| compound | symmetry | case | functional | remark | result |
|---|---|---|---|---|---|
| Fr2CH2 | P63/mmc | (10-10) surface plane | ML-r²SCAN+rVV10 | - | surface energy per unit area 0.14 J m⁻² |
| Rh7Ti4W6 | Im-3m | - | ML-r²SCAN | - | shear modulus 105 GPa |
| GaPtSr | Imma | - | ML-r²SCAN | - | bare plasma frequency ωpl 4.80 eV |
| CuZn(110)/YF3(010) interface | - | - | ML-r²SCAN+rVV10 with HSE06 band edges | - | electron injection barrier 3.90 eV |
| BrClP2Se2 | I-4m2 | - | ML-r²SCAN | - | shear modulus 6.0 GPa |
| ErGa2Si5 | I4/mmm | (114) surface plane | ML-RPBE | - | E_ads of CO (RPBE) -0.66 eV |
| NiO3Tc | R3c | - | ML-r²SCAN+U | without LO-TO splitting | maximum zone-center phonon frequency (no LO-TO splitting) 719 1/cm |
| CuPd8PtZn9 | P-4m2 | - | ML-r²SCAN | - | E_form -0.54 eV/atom |
| tetragonal ZnF2(100)/cubic Ge(100) stack | - | - | ML-r²SCAN+rVV10 | this method failed a lab check | work of interfacial separation 0.80 J m⁻² |
| Bi2CsO5Rb3 | Cm | Rb vacancy hopping, ion charge: 2, path: the easiest | ML-HSE06 on a learned potential's paths | - | migration barrier 0.49 eV |
| CoMoO6Ra2 | Fm-3m | (110) surface plane, from the bulk band edges | ML-HSE | - | ionization potential 6.25 eV |
| CaV5O7 | P21/m | (20-1) surface, from the bulk band edges | ML-HSE | - | ionization potential 3.30 eV |
| F-43m BP(110) on P63/mmc WSe2(0001) | - | - | ML-r²SCAN+rVV10 with HSE06 band edges | - | VBO (film − the substrate) -0.75 eV |
| Br2PrTi | Pmmn | (001) surface plane | an ML model of the study of adsorption in HSE06 (starting from r²SCAN's structures) | - | E_ads(N) from HSE06 -0.36 eV |
| HgRa3Se8Zn4 | C2/m | H in an interstitial position (H_{i}) | ML-HSE | further charges may be stable | ε(+/0) − Ev 1.48 eV |
| Re impurity in Mo at T = 750 K | - | - | ML-r²SCAN | - | grain boundary segregation free energy -0.28 eV |
| Ca3In3Ni | C2/m | - | ML-r²SCAN+rVV10 | - | predicted electronic band gap 0.00 eV |
| glassy Ge27Sb17S56 | - | - | ML-r²SCAN+D3 | a learned potential made the glass | predicted band gap (tail states excluded) 1.81 eV |
| CaSn3O3(OH)5·H2O | P-1 | (100) surface plane, from the bulk band edges | ML-HSE | - | ionization potential 5.30 eV |
| Hg3O12Ta4 | R3m | - | ML-r²SCAN | - | CBM effective mass 0.84 m₀ |
| Ca2O6SeTa | P21/c | - | ML-r²SCAN+U | - | predicted electronic band gap 1.29 eV |
| Hg0.5Zn0.5S0.0625Se0.9375–Cd0.1875Mg0.8125S0.25Se0.75 heterointerface grown on GaSb(001) | - | - | ML-HSE06 + spin-orbit coupling | this method failed a lab check | VBO (first layer − the second layer) 0.92 eV |
| InP/AlSb on InAs(001) | - | - | ML-HSE06 + spin-orbit coupling | this method failed a lab check | CBO (second layer − the first layer) 0.94 eV |
| As2Te3 | Ia-3 | (111) surface plane | ML-r²SCAN+rVV10 | - | surface energy per unit area 0.26 J m⁻² |